Wherever a method is named below, the value is a machine-learned estimate of what it would give, not a calculation or measurement. Some random noise has been added.

Note on a Cl–Na defect pair (Cl_i–Na_i) in zircon-type ZrSiO4: binding energy Eb (neutral pair from neutral constituents, positive means attraction) with ML-estimated HSE06 is 4.7 eV.
For P on O's site next to interstitial Mn in HfSiO4 (I41/amd), the pairing energy (neutral defects, positive = bound) at the ML-estimated HSE06 level of theory is 4.8 eV.
Entry for the complex formed by interstitial Hf and interstitial Pt in 2H-molybdenum disulfide: ML-estimated HSE06 binding energy (positive if they attract) (between neutral defects) = 0.5 eV.
The entry for a Cr interstitial next to a Ti-on-B substitution (Crᵢ–Ti_B) in cubic BAs (F4̄3m, No. 216) records the ML-estimated HSE06 binding energy for neutral pair from neutral constituents (energy released on pairing) as about 1.8 eV.
